Machine-learning estimates, not calculations

[estimated r2SCAN+rVV10] hexagonal Tc(101̄1)/monoclinic As₂Te₃(100) stack (remark: this method failed a lab check: work of separation): work of separation W_sep = 2.8 J/m^2
[estimated r2SCAN+rVV10] I4/mmm PbF4(001) on Cmcm CaSO4(010): work of separation W_sep = 0.3 J/m^2
[estimated r2SCAN+rVV10] C49 ZrSi₂(021)/fcc Au(100) stack: work of separation W_sep = 2.7 J/m^2
[estimated r2SCAN+rVV10] tetragonal MnIr(110)/cubic MgAu(110) stack: work of separation W_sep = 3 J/m^2
[estimated r2SCAN+rVV10] cubic YZn(100)/orthorhombic Ru₂Si(010) stack: work of separation W_sep = 3.6 J/m^2
[estimated r2SCAN+rVV10] I4/mcm CoSn2(110) on Fd-3m Si(100) (remark: this method failed a lab check: work of separation): work of separation W_sep = 2.3 J/m^2
[estimated r2SCAN+rVV10] rock-salt NdS(100)/tetragonal Hf₃Ge₂(110) stack: work of separation W_sep = 1.8 J/m^2
[estimated r2SCAN+rVV10] hexagonal Zn(0001)/orthorhombic BiTi₈O₇(010) stack: work of separation W_sep = 1.1 J/m^2
[estimated r2SCAN+rVV10] rhombohedral Cs₂O(0001)/rock-salt KI(100) stack: work of separation W_sep = 0.2 J/m^2
[estimated r2SCAN+rVV10] hcp Os(101̄0)/orthorhombic InGaN₂(010) [wurtzite (10-10)] stack (remark: this method failed a lab check: work of separation): work of separation W_sep = 2.7 J/m^2
[estimated r2SCAN+rVV10] R3m NiS(02-21) on P4/mbm Hf3Si2(100): work of separation W_sep = 3.5 J/m^2
[estimated r2SCAN+rVV10] cubic YP(100)/antifluorite Rh₂P(100) stack: work of separation W_sep = 3.7 J/m^2
[estimated r2SCAN+rVV10] hexagonal Al₅C₃N(0001)/trigonal SnSe₂(0001) stack: work of separation W_sep = 0.4 J/m^2
[estimated r2SCAN+rVV10] Ce(111)/FeSi-structured RhSi(001) interface (remark: this method has passed no lab check, and failed one on pairs that react): work of separation W_sep = 3.1 J/m^2
[estimated r2SCAN+rVV10] cubic LaSb(100)/cubic VN(100) stack: work of separation W_sep = 1.1 J/m^2
[estimated r2SCAN+rVV10] P3121 GaPO4(10-12) on P63/mmc AgCoO2(0001): work of separation W_sep = 1.4 J/m^2
[estimated r2SCAN+rVV10] P-6m2 TaN(10-10) on I-4 ZnIn2Se4(100) (remark: this method failed a lab check: work of separation): work of separation W_sep = 0.3 J/m^2
[estimated r2SCAN+rVV10] Ia-3 Y2O3(110) on Pnma GdGaO3(100): work of separation W_sep = 1.9 J/m^2
[estimated r2SCAN+rVV10] rhombohedral HgIn(112̄0)/tetragonal MnF₂(100) stack (remark: this method failed a lab check: work of separation): work of separation W_sep = 0.4 J/m^2
[estimated r2SCAN+rVV10] P4/mmm MnIr(110) on R-3m RbTmS2(10-11) (remark: this method failed a lab check: work of separation): work of separation W_sep = 1.2 J/m^2
[estimated r2SCAN+rVV10] P-6m2 MoC(11-20) on I4/mmm KAgO(101) (remark: this method failed a lab check: work of separation): work of separation W_sep = 1.5 J/m^2
[estimated r2SCAN+rVV10] pyrochlore La₂Sn₂O₇(100)/rock-salt TmN(100) stack: work of separation W_sep = 1.4 J/m^2
[estimated r2SCAN+rVV10] tetragonal Pd₄S(100)/fcc Cu(111) stack: work of separation W_sep = 3.3 J/m^2
[estimated r2SCAN+rVV10] hexagonal C(0001)/orthorhombic Ag₂GeS₃(100) stack (remark: this method failed a lab check: work of separation): work of separation W_sep = 0.3 J/m^2
[estimated r2SCAN+rVV10] tetragonal TaMoN(001)/cubic SrS(100) stack (remark: this method failed a lab check: work of separation): work of separation W_sep = 0.9 J/m^2
[estimated r2SCAN+rVV10] orthorhombic YGe₃(010)/hexagonal Nb₂GaC(0001) stack: work of separation W_sep = 4.6 J/m^2
[estimated r2SCAN+rVV10] Al(001)/ZrO₂(001) (baddeleyite type) interface (remark: this method failed a lab check: a work of adhesion's change between two substrates): work of separation W_sep = 1.3 J/m^2
[estimated r2SCAN+rVV10] cubic Rb₂Te(111)/palmierite-type Ba₃V₂O₈(0001) stack: work of separation W_sep = 0.7 J/m^2
[estimated r2SCAN+rVV10] tetragonal Ta₃B₂(110)/rhombohedral GaBO₃(101̄1) stack (remark: this method failed a lab check: work of separation): work of separation W_sep = 2.5 J/m^2
[estimated r2SCAN+rVV10] orthorhombic IrSi(010)/hexagonal Ru(101̄0) stack: work of separation W_sep = 4.5 J/m^2
[estimated r2SCAN+rVV10] Pa-3 PdSb2(111) on Fddd TiSi2(111): work of separation W_sep = 2.2 J/m^2
[estimated r2SCAN+rVV10] cubic CoSi₂(110)/orthorhombic PtF₄(010) stack (remark: this method failed a lab check: work of separation): work of separation W_sep = 3.4 J/m^2